La₂CuPdFe₄ (Amm2) by ML-DFT-r2SCAN → E_form -0.1 eV/atom
largely disordered BeZn/Al₂O₃ stack, with 4.5 O/nm² at the interface by ML-DFT-r2SCAN (remark: a learned potential made the glass; this method failed a lab check) → gate electrode EWF 3.9 eV
LiSbS (Pnma), neutral vacancy on the sulfur sublattice, S-rich chemical potentials by ML-DFT-r2SCAN → defect formation energy 2.0 eV
TaB (Cmcm) by ML-r²SCAN, quasi-harmonic to first order → average linear CTE at 300 K (r2SCAN) 5 ×10⁻⁶ K⁻¹
LaH2 on ZnO(000-1) by ML-DFT-r2SCAN → areal energy density of the interface -4.6 J/m2
La2NdSb9O27 (Ima2), at 300 K by ML-DFT-r2SCAN → κL (isotopically pure) 5 W m⁻¹ K⁻¹
La₃GaSe₆ (R3̄m) by ML-DFT-r2SCAN → ion-clamped dielectric constant 7.1
NbIr3 on diamond(110) by ML-r²SCAN with HSE06 band edges (remark: this method failed a lab check) → n-type Schottky barrier 4.3 eV